Machine-learning estimates, not calculations

Calculations on ZrSi2 (001) on top of Cs2PbCl6 (100) with estimated r²SCAN+rVV10 (remark: this method failed a lab check: work of separation) yield a work of separation of 0.5 J/m².
Calculations on R-3m CsICl2(01-12) on P-3m1 BaMg2Bi2(0001) with estimated r²SCAN+rVV10 yield a work of separation of 0.3 J/m².
Calculations on TaRu (101) on top of Si2CN4 (100) with estimated r²SCAN+rVV10 (remark: this method failed a lab check: work of separation) yield a work of separation of 2.6 J/m².
With estimated r²SCAN+rVV10, we obtain for Fd-3m LaNi2(100) on R-3m RbDyO2(10-14) (remark: this method failed a lab check: work of separation) a work of separation of 1.4 J/m².
With estimated r²SCAN+rVV10, we obtain for ThRh3 (100) on top of AgCuS (001) (remark: this method failed a lab check: work of separation) a work of separation of 3.2 J/m².
With estimated r²SCAN+rVV10, we obtain for the Rh (001)–VSi2 (11−21) interface (remark: this method has passed no lab check, and failed one on pairs that react) a work of separation of 5.1 J/m².
Calculations on K2PdCl4 (001) on top of BaNiF6 (10-10) with estimated r²SCAN+rVV10 yield a work of separation of 0.6 J/m².
With estimated r²SCAN+rVV10, we obtain for CuS (0001) on top of ScRh3 (110) a work of separation of 2.6 J/m².